According to ML-r2SCAN, trigonal W₂Sb [No. 164] has an imaginary permittivity ε″ at 633 nm of 22.0.
According to ML-r2SCAN, orthorhombic CaLa₃Ru [No. 47] has an imaginary permittivity ε″ at 633 nm of 16.0.
At the ML-r2SCAN level, monoclinic BaZnGa₂CuSn₃ [No. 9] shows an imaginary permittivity ε″ at 633 nm of 29.0.
At the ML-r2SCAN level, Sr2Ta6Nb2Pt4Au [P-6m2] shows an imaginary permittivity ε″ at 633 nm of 20.8.
At the ML-r2SCAN level, Dy2AlNi12Ag3 [F-43m] shows an imaginary permittivity ε″ at 633 nm of 19.8.
According to ML-r2SCAN, orthorhombic Ni₂As₂Ir₆Pd₇Pt₂ [No. 25] has an imaginary permittivity ε″ at 633 nm of 25.8.
At the ML-r2SCAN level, tetragonal Zr₂Ga₂Co₇Ni₅Os₄ [No. 119] shows an imaginary permittivity ε″ at 633 nm of 30.7.
According to ML-r2SCAN, monoclinic In₁₀P₅Ir₂₁ [No. 12] has an imaginary permittivity ε″ at 633 nm of 23.4.
At the ML-r2SCAN level, monoclinic MgRhP₄ [No. 12] shows an imaginary permittivity ε″ at 633 nm of 8.9.
At the ML-r2SCAN level, monoclinic Cd₄Ga₂Cu₃Si₆ [No. 13] shows an imaginary permittivity ε″ at 633 nm of 30.4.
At the ML-r2SCAN level, orthorhombic Pt₂Pd₃Au₃ [No. 71] shows an imaginary permittivity ε″ at 633 nm of 17.7.
According to ML-r2SCAN, monoclinic HfMg₂Ag₆ [No. 12] has an imaginary permittivity ε″ at 633 nm of 20.1.
At the ML-r2SCAN level, orthorhombic PdPt₇Bi₂Mg₂ [No. 51] shows an imaginary permittivity ε″ at 633 nm of 24.5.
According to ML-r2SCAN+rVV10, tetragonal Sr₂Cu₄SiSb₃ [No. 115] has an imaginary permittivity ε″ at 633 nm of 8.7.
According to ML-r2SCAN, orthorhombic Y₃GeV [No. 63] has an imaginary permittivity ε″ at 633 nm of 16.3.
At the ML-r2SCAN level, orthorhombic Mo₃CrRh₄ [No. 38] shows an imaginary permittivity ε″ at 633 nm of 41.4.
According to ML-r2SCAN, orthorhombic La₂Cr₄PtB₄ [No. 69] has an imaginary permittivity ε″ at 633 nm of 21.8.
According to ML-r2SCAN, orthorhombic Ba₂MgCu₃ [No. 63] has an imaginary permittivity ε″ at 633 nm of 10.8.
At the ML-r2SCAN level, tetragonal V₇Cr [No. 139] shows an imaginary permittivity ε″ at 633 nm of 24.2.
At the ML-r2SCAN level, orthorhombic DyIrGe [No. 62] shows an imaginary permittivity ε″ at 633 nm of 13.7.
At the ML-r2SCAN level, ScTa4C4 [I4/m] shows an imaginary permittivity ε″ at 633 nm of 21.9.
According to ML-r2SCAN, hexagonal ScSr₃Ba₂ [No. 194] has an imaginary permittivity ε″ at 633 nm of 8.4.
According to ML-r2SCAN+rVV10, orthorhombic Ba₃As₄P [No. 62] has an imaginary permittivity ε″ at 633 nm of 5.2.
At the ML-r2SCAN level, Ti8C3N4 [C2/m] shows an imaginary permittivity ε″ at 633 nm of 16.2.